Estimates for ideal, clean interfaces

hexagonal Hf(0001) covered by cubic Cu3Au(100) by ML-estimated r²SCAN+rVV10 -> work of separation 4.24 J/m²
rock-salt NbN(100) covered by B1 ThSe(100) by ML-estimated r²SCAN+rVV10 -> work of separation 1.33 J/m²